ML estimates for materials that may not exist (not simulated directly).

formula  symmetry  functional  m*_DOS (electrons) [m₀]
cubic YInH6  Fm-3m, cubic  ML-r²SCAN  0.82
cubic Y2MnS4  Fd-3m, cubic  ML-r2SCAN+rVV10  0.57
RbSrICl6  P-31c  ML-r2SCAN+U  10.4
orthorhombic Sr5HfN4F2  Amm2, orthorhombic  ML-r²SCAN  0.41
rhombohedral PdVF6  R-3, rhombohedral  ML-r2SCAN+U  9.6
rhombohedral NaSr6Zn4As3P28  R3, rhombohedral  ML-r²SCAN  1.98
Na5BrCl4  I4/m  ML-r2SCAN+rVV10  0.39
cubic Sr2HfTeO6  Fm-3m, cubic  ML-r²SCAN  1.59
Cd2O(OH)2  P-3m1  ML-r2SCAN+rVV10  0.28
triclinic C12Ga11FeNO5S  P-1, triclinic  ML-r2SCAN+rVV10  2.9
monoclinic TlBeI3  C2/m, monoclinic  ML-r2SCAN+rVV10  0.94
orthorhombic ZnV2O(NO4)2  Pnma, orthorhombic  ML-r2SCAN+U  9.1